Estimated by a model fitted to DFT

According to ML-r2SCAN+rVV10, MgCu2-type ZrW2 (111) on Cu3Au-type NbIr3 (111) has an ideal work of separation of 5.97 J/m2.

According to ML-r2SCAN+rVV10, tetragonal MoO2 (101) on oP10-CrB4 (100) has an ideal work of separation of 3.48 J/m2.

At the ML-r2SCAN+rVV10 level, P6/mmm HfB2(10-11) on Pm-3m Ba3SnO(110) shows an ideal work of separation of 1.3 J/m2.

At the ML-r2SCAN+rVV10 level, hexagonal NbSe2 (0001) on cubic HoTe (100) shows an ideal work of separation of 1.14 J/m2.

According to ML-r2SCAN+rVV10, C49 ZrSi2 (021) on cubic HfRu (111) has an ideal work of separation of 4.65 J/m2.

According to ML-r2SCAN+rVV10, Im-3m Mo(100) on Cmcm Pd3S(110) has an ideal work of separation of 4.36 J/m2.

At the ML-r2SCAN+rVV10 level, CrB-type TaB (001) on MAX-phase Zr2InN (0001) shows an ideal work of separation of 4.23 J/m2.

At the ML-r2SCAN+rVV10 level, YB-terminated aluminium diboride-structured YB2 (11−21) covered by Ba (110) (remark: this method has passed no lab check, and failed one on pairs that react) shows an ideal work of separation of 1.72 J/m2.